Values estimated by a neural network for materials that may not exist (not calculations):

ML-r²SCAN predicts that PtAu2MoO6 (Cmmm) has an E_f of -0.85 eV atom⁻¹.
ML-r2SCAN with HSE06's shift gives amorphous 71.8SiO₂–18.6B₂O₃–9.6Al₂O₃ (mol%) (remark: a learned potential made the glass; this method failed a lab check) a predicted optical gap E_opt from Tauc extrapolation of 7.50 eV.
ML-HSE06 predicts that amorphous 31.3Ta₂O₅–40.3SiO₂–17.9Al₂O₃–10.4TiO₂ (mol%) (remark: a learned potential made the glass) has a predicted band gap including tail states of 4.63 eV.
ML-r2SCAN+rVV10 with HSE06 band edges predicts that the TmNiSb (110) (F4̄3m)/CdF₂ (110) (Fm3̄m) heterojunction (remark: 4f levels left out) has a valence band lineup (film measured from the substrate) of 5.19 eV.